At the ML-HSE06 level, the (010) surface of CaMgCl2O in Ibam (from the bulk band edges) shows a valence band maximum below the vacuum level of 7.7 eV.

According to ML-r2SCAN+U, the (011) surface of CuMg(OH)4 in P21/c (from the bulk band edges) has a valence band maximum below the vacuum level of 4.8 eV.